Task: estimate the ML-r²SCAN result for BaCu₂Al₃ (space group Cmcm).
Answer: plasma energy 2.83 eV

Task: estimate the ML-r²SCAN result for the C_Ta + Ta_C antisite pair in Ta₁₈TiMo₄C₁₀ (space group P6₃mc) (charge: 0).
Answer: formation energy of a close antisite pair 10.38 eV